# A fitted model's guesses for known or invented materials

Calculations on the interface of In0.5625Ga0.4375As0.3125P0.6875 with InP, (001) orientation, at the in-plane lattice constant of GaSb with ML-HSE06 + SOC yield a predicted band gap of In0.5625Ga0.4375As0.3125P0.6875 of 0.527 eV.